Machine-learning estimates, not calculations

## LaPd$_3$ (100) (Pm$\bar{3}$m)/rhodium silicide (100) (P2$_1$3)
surrogate r²SCAN+rVV10 results
separation work: 3.3 J/m2

## P6222 CrSi2(10-10) on Pnnm OsSb2(110)
surrogate r²SCAN+rVV10 results
separation work: 2.6 J/m2

## RuAl$_2$ (001) (Fddd)/SrSi$_6$N$_8$ (010) (Imm2)
surrogate r²SCAN+rVV10 results
separation work: 2.3 J/m2

## P42/n Zr3Ge(100) on I-42d CaGeN2(001)
surrogate r²SCAN+rVV10 results
remark: this method failed a lab check: work of separation
separation work: 3.5 J/m2

## ScRh$_3$ (100) (Pm$\bar{3}$m)/discandium carbide (0001) (P$\bar{3}$m1)
surrogate r²SCAN+rVV10 results
separation work: 4.6 J/m2

## sodium (100) (Im$\bar{3}$m)/HgCdO$_2$ (100) (C2/m)
surrogate r²SCAN+rVV10 results
remark: this method failed a lab check: work of separation
separation work: 1.2 J/m2

## terbium arsenide (100) (Fm$\bar{3}$m)/hafnium oxide (101) (P4$_2$/nmc)
surrogate r²SCAN+rVV10 results
remark: this method failed a lab check: work of separation
separation work: 0.8 J/m2

## Zr$_3$Ge (100) (P4$_2$/n)/CoPt (001) (P4/mmm)
surrogate r²SCAN+rVV10 results
separation work: 4.5 J/m2

## LaRh$_2$ (100) (Fd$\bar{3}$m)/AgScSe$_2$ (10$\bar{1}$4) (P$\bar{3}$m1)
surrogate r²SCAN+rVV10 results
remark: this method failed a lab check: work of separation
separation work: 2 J/m2

## trinickel silicide (100) (Pm$\bar{3}$m)/chromium tetraboride (101) (Pnnm)
surrogate r²SCAN+rVV10 results
separation work: 4.7 J/m2

## P-62m Pd2Ge(10-10) on P4/mmm TaRu(101)
surrogate r²SCAN+rVV10 results
separation work: 3.9 J/m2

## P63/mmc Os(0001) on Pm-3m TiIr3(111)
surrogate r²SCAN+rVV10 results
separation work: 6.5 J/m2

## aluminum carbide (0001) (R$\bar{3}$m)/zirconium diselenide (0001) (P$\bar{3}$m1)
surrogate r²SCAN+rVV10 results
separation work: 0.4 J/m2

## Fm-3m NiSi2(111) on Pnma SrZnO2(100)
surrogate r²SCAN+rVV10 results
remark: this method failed a lab check: work of separation
separation work: 1.5 J/m2

## KTbS$_2$ (0001) (R$\bar{3}$m)/calcium hydride (001) (Pnma)
surrogate r²SCAN+rVV10 results
separation work: 0.2 J/m2

## sodium (110)/gallium nitride (10$\bar{1}$0) interface
surrogate r²SCAN+rVV10 results
remark: this method failed its lab check
ideal work of separation (W$_{sep}$): 1.1 J/m2

## P-3m1 Zr5Te6(11-20) on Pm-3m ThRh3(110)
surrogate r²SCAN+rVV10 results
separation work: 3.5 J/m2

## tungsten (111) (Im$\bar{3}$m)/nickel subsulfide (21$\bar{3}$1) (R32)
surrogate r²SCAN+rVV10 results
separation work: 3.5 J/m2

## cesium (110) (Im$\bar{3}$m)/gallium fluoride (10$\bar{1}$4) (R$\bar{3}$c)
surrogate r²SCAN+rVV10 results
remark: this method failed a lab check: work of separation
separation work: 1.4 J/m2

## molybdenum (111) (Im$\bar{3}$m)/magnesium diboride (10$\bar{1}$1) (P6/mmm)
surrogate r²SCAN+rVV10 results
separation work: 3.4 J/m2

## titanium silicon carbide (0001) (P6$_3$/mmc)/CuNbO$_3$ (021) (C2/m)
surrogate r²SCAN+rVV10 results
remark: this method failed a lab check: work of separation
separation work: 3.7 J/m2

## Co$_2$MnGa (111) (Fm$\bar{3}$m)/CaMg$_2$Sb$_2$ (0001) (P$\bar{3}$m1)
surrogate r²SCAN+rVV10 results
remark: this method failed a lab check: work of separation
separation work: 2.2 J/m2

## niobium arsenide (001) (I4$_1$md)/hafnium ditelluride (0001) (P$\bar{3}$m1)
surrogate r²SCAN+rVV10 results
separation work: 1.9 J/m2

## Co$_2$MnSn (100) (Fm$\bar{3}$m)/strontium zirconate (110) (Pm$\bar{3}$m)
surrogate r²SCAN+rVV10 results
remark: this method failed a lab check: work of separation
separation work: 1.8 J/m2

## ruthenium aluminide (110) (Pm$\bar{3}$m)/CdZnTe$_2$ (100) (P$\bar{4}$m2) [zincblende (110)]
surrogate r²SCAN+rVV10 results
remark: this method failed a lab check: work of separation
separation work: 1.6 J/m2

## P-4m2 AlInP2(100) [zincblende (110)] on Cmc21 Ge2ON2(110)
surrogate r²SCAN+rVV10 results
separation work: 1.6 J/m2

## cobalt (0001) (P6$_3$/mmc)/sodium (100) (Im$\bar{3}$m)
surrogate r²SCAN+rVV10 results
separation work: 1.3 J/m2

## cadmium sulfide (110) (F$\bar{4}$3m)/arsenic telluride (001) (C2/m)
surrogate r²SCAN+rVV10 results
separation work: 0.3 J/m2

## yttrium hexaboride (110) (Pm$\bar{3}$m)/potassium azide (112) (I4/mcm)
surrogate r²SCAN+rVV10 results
remark: this method failed a lab check: work of separation
separation work: 1.1 J/m2

## SRO (010) (Pnma)/thallium bromide (100) (Pm$\bar{3}$m)
surrogate r²SCAN+rVV10 results
remark: this method failed a lab check: work of separation
separation work: 0.8 J/m2

## Pt$_2$Ge$_3$ (100) (Pnma)/magnesium (0001) (P6$_3$/mmc)
surrogate r²SCAN+rVV10 results
separation work: 2.3 J/m2

## YAg (111) (Pm$\bar{3}$m)/nickel carbide (11$\bar{2}$3) (R$\bar{3}$c)
surrogate r²SCAN+rVV10 results
separation work: 3.2 J/m2